Estimated by a model fitted to DFT

{"formula": "Re (0001) [P63/mmc]/Al (100) [Fm-3m]", "xc": "ML-predicted r2SCAN+rVV10", "W_sep [J/m^2]": 4.3}
{"formula": "Zr5Te4 (100) [I4/m]/InSb (110) [F-43m]", "xc": "ML-predicted r2SCAN+rVV10", "remark": "this method failed a lab check: work of separation", "W_sep [J/m^2]": 0.4}
{"formula": "SnTe (100) [Fm-3m]/YF3 (010) [Pnma]", "xc": "ML-predicted r2SCAN+rVV10", "W_sep [J/m^2]": 0.2}
{"formula": "Ca (001) deposited on VB (101)", "xc": "ML-predicted r2SCAN+rVV10", "remark": "this method has passed no lab check, and failed one on pairs that react", "W_sep [J/m^2]": 2.2}
{"formula": "Cu (110) [Fm-3m]/K2SnCl6 (110) [Fm-3m]", "xc": "ML-predicted r2SCAN+rVV10", "remark": "this method failed a lab check: work of separation", "W_sep [J/m^2]": 1}
{"formula": "VH2 (110) [Fm-3m]/MgGeP2 (001) [I-42d]", "xc": "ML-predicted r2SCAN+rVV10", "remark": "this method failed a lab check: work of separation", "W_sep [J/m^2]": 1.7}
{"formula": "PtTe (0001) [R-3m]/HfTe5 (010) [Cmcm]", "xc": "ML-predicted r2SCAN+rVV10", "W_sep [J/m^2]": 0.3}
{"formula": "I4/mcm Hf2Si(001) on P4/nmm PrOCl(001)", "xc": "ML-predicted r2SCAN+rVV10", "remark": "this method failed a lab check: work of separation", "W_sep [J/m^2]": 0.9}
{"formula": "PdTe (10-10) [P63/mmc]/SiO2 (01-11) [P3221]", "xc": "ML-predicted r2SCAN+rVV10", "remark": "this method failed a lab check: work of separation", "W_sep [J/m^2]": 0.5}
{"formula": "I41/amd MoB(001) on R32 Ni3Se2(10-11)", "xc": "ML-predicted r2SCAN+rVV10", "W_sep [J/m^2]": 1.8}
{"formula": "ScRh3 (100) [Pm-3m]/SnO2 (100) [P42/mnm]", "xc": "ML-predicted r2SCAN+rVV10", "remark": "this method failed a lab check: work of separation", "W_sep [J/m^2]": 3}
{"formula": "NbN (10-10) [P-6m2]/Al (111) [Fm-3m]", "xc": "ML-predicted r2SCAN+rVV10", "W_sep [J/m^2]": 2}
{"formula": "SiO2 (110) [I-42d]/Ga2O3 (01-12) [R-3c]", "xc": "ML-predicted r2SCAN+rVV10", "W_sep [J/m^2]": 1.5}
{"formula": "P63/mmc Co(0001) on Cmc21 Al4CO4(110)", "xc": "ML-predicted r2SCAN+rVV10", "remark": "this method failed a lab check: work of separation", "W_sep [J/m^2]": 0.9}
{"formula": "Sr2PdO3 (001) [Immm]/CaF2 (110) [Fm-3m]", "xc": "ML-predicted r2SCAN+rVV10", "W_sep [J/m^2]": 1.3}
{"formula": "WN (0001) [P-6m2]/SiO2 (101) [P41212]", "xc": "ML-predicted r2SCAN+rVV10", "remark": "this method failed a lab check: work of separation", "W_sep [J/m^2]": 2.8}
{"formula": "BaCO3 (101) [Pnma]/SrZnF4 (001) [I41/a]", "xc": "ML-predicted r2SCAN+rVV10", "W_sep [J/m^2]": 0.8}
{"formula": "Ni3Sn4 (100) [C2/m]/Rh2P (110) [Fm-3m]", "xc": "ML-predicted r2SCAN+rVV10", "W_sep [J/m^2]": 2.7}
{"formula": "Hf3AlN (001) [Cmcm]/SrCl2 (111) [Fm-3m]", "xc": "ML-predicted r2SCAN+rVV10", "remark": "this method failed a lab check: work of separation", "W_sep [J/m^2]": 0.6}
{"formula": "CoSn2 (101) [I4/mcm]/Rh (111) [Fm-3m]", "xc": "ML-predicted r2SCAN+rVV10", "W_sep [J/m^2]": 3.2}
{"formula": "Ba3SiO5 (001) [I4/mcm]/Cs2ZrCl6 (100) [Fm-3m]", "xc": "ML-predicted r2SCAN+rVV10", "W_sep [J/m^2]": 0.4}
{"formula": "MoP (10-11) [P-6m2]/ZrPtGe (001) [Pnma]", "xc": "ML-predicted r2SCAN+rVV10", "W_sep [J/m^2]": 3.2}
{"formula": "Cu3Al (021) [Pmmn]/Ca2Ga2O5 (110) [Ima2]", "xc": "ML-predicted r2SCAN+rVV10", "remark": "this method failed a lab check: work of separation", "W_sep [J/m^2]": 1.4}
{"formula": "Cu3Au (111) deposited on corundum-type Al2O3 (0001)", "xc": "ML-predicted r2SCAN+rVV10", "remark": "this method failed a lab check: a work of adhesion's change between two substrates", "W_sep [J/m^2]": 1.3}